Values estimated by a neural network for materials that may not exist (not simulated directly)

Formula & Method & Remark & Static dielectric constant \\
\hline
amorphous Ni56Hf33La11 oxide & ML-DFT-r2SCAN & a learned potential made the glass & 17.4 \\